A fitted model's guesses for known or invented materials (not first-principles results)

With ML-r²SCAN, we obtain for the Ge(110)/ZrNi2Ga interface an interface energy of 0.34 J/m².

Calculations on the c-BN(110)/CuAl2 interface with ML-r²SCAN yield an interface energy of 3.02 J/m².

Calculations on the N-terminated diamond(100)/Lu3Si5 interface with ML-r²SCAN yield an interface energy of 1.81 J/m².

Calculations on the AlGaN2(0001)/Mg2Er interface with ML-r²SCAN yield an interface energy of -0.58 J/m².

Calculations on AuCu3 on β-Ga2O3(100) with ML-r²SCAN yield an interface energy of 1.61 J/m².

Calculations on the 3C-SiC(100)/WB2 interface with ML-r²SCAN yield an interface energy of 2.07 J/m².

Calculations on the ZnO(000-1)/PtTe2 interface with ML-r²SCAN yield an interface energy of 1.12 J/m².

With ML-r²SCAN, we obtain for the AlAs(110)/ScCo interface an interface energy of 0.24 J/m².

With ML-r²SCAN, we obtain for the diamond(100)/Mg interface an interface energy of 3.50 J/m².

Calculations on the GaN(000-1)/YPd3 interface with ML-r²SCAN yield an interface energy of 1.17 J/m².

Calculations on the GaN(10-10)/Rh2P interface with ML-r²SCAN yield an interface energy of 1.82 J/m².

With ML-r²SCAN, we obtain for the 3C-SiC(110)/Au3Cu interface an interface energy of 1.91 J/m².

Calculations on the AlN(10-10)/V interface with ML-r²SCAN yield an interface energy of 2.13 J/m².

With ML-r²SCAN, we obtain for ZrW2 on AlGaSb2(001) an interface energy of 0.56 J/m².

With ML-r²SCAN, we obtain for RhO2 on CdSe(0001) an interface energy of -0.03 J/m².

With ML-r²SCAN, we obtain for the Si(110)/CuZn interface an interface energy of 1.02 J/m².